Estimates, from a fitted model

For each compound: ML-estimated static dielectric constant; ML-estimated formation enthalpy [eV/atom]; ML-estimated volume per atom [Å^3]; ML-estimated bulk modulus B [gigapascals]
BeAlSiO5Li: 7.1 -3.1 9.1 150
MnSbO3: 17.7 -1.8 12.3 120
C0.98As0.02: 6.0 0.06 7.4 250
SnZnNd2O6: 19.3 -2.9 12.7 160
CaAl0.16Co0.92Si1.42Ge0.5O6: 9.2 -2.8 11.4 120
Cs2TeO4: 7.0 -1.7 23 23
ZnCa3O4: 12.9 -2.9 12.9 120
Sr2Se2O9: 8.3 -1.8 14.6 56
Dy2Sb3H5O10: 12.1 -1.9 12.4 52
Ba2TbNb0.85Ta0.15Ce0.018O6.036: 40.4 -3.4 15.2 140
CoTaSr2O6: 20.5 -2.9 12.1 170
KTa0.6Nb0.4O3: 552 -2.9 12.8 170
V3Sr3O8: 34.6 -2.9 12.0 160
LuZrTa2O8: 21.5 -3.5 11.9 180
Au2Cs5F11: 5.6 -2.2 22 21
Tl3Mo2AsPd4O12: 12.3 -1.2 16.2 40